Estimates, from a fitted model

For CoIn<sub>2</sub>O<sub>4</sub>: ML-estimated heat conductivity ≈ 8.0 W m⁻¹ K⁻¹
For Nd2PbO4: ML-estimated heat conductivity ≈ 3.86 W m⁻¹ K⁻¹
For Sb<sub>0.95</sub>AgP<sub>0.05</sub>Se<sub>2</sub> (#225): ML-estimated heat conductivity ≈ 0.58 W m⁻¹ K⁻¹
For Tl<sub>3</sub>Sb<sub>0.9</sub>Cl<sub>0.1</sub>S<sub>3</sub>: ML-estimated heat conductivity ≈ 0.405 W m⁻¹ K⁻¹
For HfSeS: ML-estimated heat conductivity ≈ 6.4 W m⁻¹ K⁻¹
For SrHBr0.04I0.96: ML-estimated heat conductivity ≈ 0.450 W m⁻¹ K⁻¹
For In<sub>2</sub>TlSb<sub>3</sub>TeO<sub>12</sub>: ML-estimated heat conductivity ≈ 2.00 W m⁻¹ K⁻¹